film of cubic ZrIr3(100) on tetragonal Cu2CdSnTe4(101); ML-r2SCAN+rVV10 (remark: this method failed a lab check); work of separation: 2.81 J/m²
Rb2WOF6 (Cm); ML-r2SCAN+U+rVV10; mean electron effective mass: 17.3 electron masses
In0.4375Al0.5Ga0.0625P–AlAs1−xPx (x = 0.125) heterointerface, coherently strained to (110)-oriented GaAs; ML-HSE06+SOC (remark: this method failed a lab check); hole barrier from the first layer into the second: -0.16 eV
Zn2Ti7O16 (R-3), O migration by the vacancy mechanism, charge: -2, path: the easiest; ML-r2SCAN on a learned potential's paths; migration barrier: 0.92 eV
Mg5 Sb2 Si3 (#162); ML-DFT (r2SCAN); shear modulus: 22.4 GPa
Am1 O1 Se2 Y1 (#12); ML-hybrid DFT (HSE06); estimated band gap: 0.62 eV
Ba4 C3 Si4(100) slab (#4); ML-DFT (r2SCAN); ionization potential: 2.60 eV
As2 Cr3 Ga2 O18 Tl6 (#13); ML-DFT (r2SCAN); electronic permittivity by r2SCAN: 5.39
amorphous ZnMgSnAlOx (Zn:Mg:Sn:Al = 58:26:13:3); ML-r2SCAN with HSE06's shift (remark: a learned potential made the glass; this method failed a lab check); estimated Tauc gap: 2.58 eV
InxGa1−xAs (x = 0.4375)–ZnxMg1−xSe (x = 0.1875) heterointerface, coherently strained to (001)-oriented InP; ML-HSE06+SOC (remark: this method failed a lab check); electron barrier from the first layer into the second: 0.91 eV
K3 Nd1 O6 Sb2 (#164), evaluated at temperature T = 300 K; ML-DFT (r2SCAN); isotopically pure lattice thermal conductivity: 1.79 W/(m K)
Y4Si9Bi2Se14 (Ama2); ML-r2SCAN+rVV10; bulk modulus: 39.8 GPa
O3 Sb1 Tl1 (#182); ML-r2SCAN+rVV10; mean electron effective mass: 1.07 electron masses
Al1 H1 La3 O3 Sb1 Th1 (#25); ML-DFT (r2SCAN); bulk modulus: 81 GPa
LiAlSe2 (P-4m2); ML-r2SCAN and r2SCAN+rVV10; static dielectric constant: 6.9
amorphous Si-Nb-O-N (cation ratio Si:Nb = 63:37, N/(N+O) = 0.25); ML-DFT (r2SCAN) (remark: a learned potential made the glass); static dielectric constant: 9.7
amorphous AlBaPOx (Al:Ba:P = 59:22:19); ML-r2SCAN+rVV10 (remark: a learned potential made the glass); Young's modulus: 69 GPa
Fe3 La1 V9 (#12); ML-DFT (r2SCAN); formation energy: 0.07 eV per atom
β-(InxGa1−x)2O3 (x = 0.125)–β-Al1.25In0.5Ga0.25O3 heterointerface, coherently strained to (001)-oriented β-In0.25Ga1.75O3; an ML model of a dielectric-dependent hybrid+SOC (remark: this method failed a lab check); electron barrier from the first layer into the second: 0.60 eV
Al0.0625Ga0.9375As0.375P0.625–AlAs1−xPx (x = 0.875) heterointerface, coherently strained to (001)-oriented GaAs; ML-HSE06+SOC (remark: this method failed a lab check); hole barrier from the first layer into the second: 0.65 eV
Na0.5Ag0.5Ta0.5Nb0.5O3/LaAlO3 on LSAT(001); an ML model of a dielectric-dependent hybrid+SOC (remark: this method failed a lab check); hole barrier from the first layer into the second: 0.75 eV
F-43m GaP(110) on R-3m Bi2Te3(0001); ML-r2SCAN+rVV10 with HSE06 band edges; valence offset (film less substrate): -0.01 eV
film of orthorhombic Ir3Si4(100) on monoclinic SrGa4O7(001); ML-r2SCAN+rVV10 (remark: this method failed a lab check); work of separation: 2.49 J/m²
amorphous Re–Si–N (10 at.% Re, 56 at.% Si and 34 at.% N, 3.084 g/cc); ML-r2SCAN+rVV10 (remark: a learned potential made the glass); Young's modulus: 240 GPa
β-Ga2O3(100) covered by AuPb2; ML-r2SCAN with HSE06 band edges (remark: this method failed a lab check); electron barrier: 0.35 eV
Mo3Te4 (R-3), (10-11) surface; an ML model of the study of adsorption in HSE06 (starting from r2SCAN's structures); adsorption energy of H by HSE06: 0.10 eV
La2 Rh12 Si7 (#166); ML-DFT (r2SCAN); formation energy: -1.00 eV per atom
zirconium carbide (100)/monolayer platinum disulfide; ML-r2SCAN+rVV10 with HSE06 band edges (remark: this method failed a lab check); electron barrier: 0.60 eV
aluminum arsenide (001) covered by nickel; ML-DFT (r2SCAN); interface energy: 0.91 J/m²
N1 Si2 Ta3 (#213); ML-DFT (PBEsol); bulk modulus: 253 GPa
orthorhombic YGe(010) contact to orthorhombic InGaN2(010) [wurtzite (10-10)]; ML-r2SCAN+rVV10 with HSE06 band edges (remark: this method failed a lab check); electron barrier: -0.02 eV
amorphous Fe41Si36Hf23 oxide; ML-r2SCAN+rVV10 (remark: a learned potential made the glass); density: 5.01 g/cm³